This document contains no calculations or measurements, only machine-learned estimates of what each named method would give. Some random noise has been added.

Note on Cu(111) bonded to Al2O3(0001) (corundum type) with Mn impurities at 7.7e14 cm⁻² in between (remark: this method failed a lab check: a work of adhesion's change between two substrates): relaxed interfacial work of separation with ML-estimated r²SCAN+rVV10 is about 1.68 J/m2.
The ML-estimated r²SCAN number for the segregation energy per dopant atom of an interface between TiPdGe (relaxed from COD 8102974) and Si(100) containing one Al atom in place of a host Si atom (remark: an idealized interface) is -1.65 eV.
We consider the N vacancy adjacent to F at an interstitial site in sinoite (Si$_{2}$N$_{2}$O), for which the ML-estimated HSE06 pairing energy (neutral defects, positive = bound) is 4.7 eV.
In the ML-estimated HSE06 description of the vacancy–Pd complex (V_{Cu}–Pd_{Cu}) in red copper oxide (Pn-3m), the binding energy Eb (neutral defects, energy released on pairing) is 1.70 eV.
The ML-estimated HSE06 result for the cumulative binding energy of a vacancy whose nearest neighbours include one In and two Se in Si (remark: all defects neutral) is 7.00 eV.
As for the Cl_i defect added to a cluster of two Bi substituted next to a vacancy in α-Ge, the sequential binding energy (energy with which the preformed neutral cluster holds one further neutral interstitial) with ML-estimated HSE06 comes out at 2.5 eV.
Method: ML-estimated HSE06; property: complex binding energy for neutral pair from neutral constituents (energy released on pairing); structure: the Ru$_\text{i}$–C$_\text{i}$ complex in zinc telluride; value: 4.3 eV.
Here the pairing energy (neutral pair from neutral constituents, positive if bound) for the (Y_Si + Mn_Ge) complex in zinc blende Si0.5Ge0.5 (ordered mixed crystal) is given by ML-estimated HSE06 as about 2.0 eV.
